{"formula": "ZrFe₉Sb₂", "sg": "#123", "xc": "ML-r2SCAN meta-GGA", "ωp [eV]": 3.33}
{"formula": "Nb₂O₅-La₂O₃ glass (41 mol% La₂O₃, balance Nb₂O₅)", "xc": "ML-r2SCAN with HSE06's shift", "remark": "a learned potential made the glass; this method failed a lab check", "estimated Tauc gap [eV]": 4.53}
{"formula": "YGe (001)/MgO (100) Schottky contact", "xc": "ML-r2SCAN+rVV10 with HSE06 band edges", "remark": "this method failed a lab check", "ΦBn [eV]": 2.45}
{"formula": "Si₃P₄", "sg": "#215", "case": "P monovacancy", "xc": "ML-HSE06 hybrid DFT", "remark": "further charges may be stable", "(-/0) level relative to the valence band maximum [eV]": 0.72}
{"formula": "BaSn₂O₅", "sg": "#65", "xc": "ML-r2SCAN meta-GGA", "r2SCAN-BTE orientationally averaged lattice thermal conductivity at room temperature in the isotopically pure limit [W/m-K]": 5.9}
{"formula": "LaTa4N6", "sg": "Cmcm", "case": "(131) surface", "xc": "ML-RPBE", "RPBE Ead(CO) [eV]": -1.38}
{"formula": "MnNb₄Ir₈RuW₆", "sg": "#5", "xc": "ML-r2SCAN meta-GGA", "estimated band gap [eV]": 0.00}
{"formula": "BaSrMn3O6", "sg": "Ama2", "case": "at 300 K", "xc": "ML-r2SCAN+U", "κ_lat without phonon-isotope scattering [W/m-K]": 4.2}
{"formula": "In₂SiS₅", "sg": "#1", "case": "(010) slab, from the bulk band edges", "xc": "ML-HSE06 hybrid DFT", "E_vac − E_VBM [eV]": 7.09}
{"formula": "CaGa2O4", "sg": "Cmmm", "case": "temperature: 300", "xc": "ML-r2SCAN meta-GGA", "r2SCAN-BTE orientationally averaged lattice thermal conductivity at room temperature in the isotopically pure limit [W/m-K]": 8.8}
{"formula": "solid solution of titanium in molybdenum at a temperature of 700 K", "xc": "ML-r2SCAN meta-GGA", "grain-boundary segregation free energy ΔG_seg [eV]": -0.10}
{"formula": "monolayer SnS on NbS2", "xc": "ML-r2SCAN+rVV10 with HSE06 band edges", "remark": "this method failed a lab check", "ΦBn [eV]": 1.88}
{"formula": "Pd₈InP₂", "sg": "#12", "xc": "ML-r2SCAN meta-GGA", "rigidity modulus [GPa]": 38.4}
{"formula": "AlGaN₂ (100) [wurtzite (11-20)] with a Rb₂S₃ (010) overlayer, lattice match 2", "xc": "ML-r2SCAN+rVV10 with HSE06 band edges", "valence band offset (Rb₂S₃ relative to AlGaN₂) [eV]": 0.79}
{"formula": "BaHBr (001) covered by Pt (100)", "xc": "ML-r2SCAN+rVV10", "remark": "this method failed a lab check", "ideal work of separation [J/m^2]": 0.89}
{"formula": "Mg₃La/AlN (0001̄) interface", "xc": "ML-r2SCAN with HSE06 band edges", "remark": "this method failed a lab check", "ΦBn [eV]": 1.69}
{"formula": "KAgTe", "sg": "P4/nmm", "case": "(211) surface", "xc": "ML-r2SCAN+rVV10", "γ_surf [J/m^2]": 0.38}
{"formula": "BiCuC₂Se₆", "sg": "#148", "case": "(0001) slab", "xc": "ML-r2SCAN+rVV10", "E_vac − E_VBM [eV]": 5.50}
{"formula": "C₆₁Sr₃₂H₇ glass (2.728 g/cm3)", "xc": "ML-r2SCAN+rVV10", "remark": "a learned potential made the glass", "per-atom formation energy [eV atom⁻¹]": -0.13}
{"formula": "face-centered cubic Pt", "case": "dilute limit of Nb doping", "xc": "ML-r2SCAN meta-GGA", "solution energy relative to the elemental solute [eV]": -3.55}
{"formula": "Si₀.₈Al₀.₂OxNy glass (N/(N+O) = 0.19)", "xc": "ML-r2SCAN meta-GGA", "remark": "a learned potential made the glass", "estimated Eg including tail states [eV]": 4.07}
{"formula": "K₂SnCl₆ (100) covered by Ta₂N (101̄0)", "xc": "ML-r2SCAN+rVV10", "remark": "this method failed a lab check", "ideal work of separation [J/m^2]": 0.96}
{"formula": "Ca6Y2Zr10Zn5", "sg": "Pn-3", "xc": "ML-r2SCAN meta-GGA", "estimated band gap [eV]": 0.00}
{"formula": "Zn0.375Cd0.625Se/In0.1875Al0.8125As0.4375P0.5625 on In0.5Ga0.5As(001)", "xc": "ML-HSE06 + SOC", "remark": "this method failed a lab check", "valence band offset (Zn₀.₃₇₅Cd₀.₆₂₅Se relative to In₀.₁₈₇₅Al₀.₈₁₂₅As₀.₄₃₇₅P₀.₅₆₂₅) [eV]": -0.39}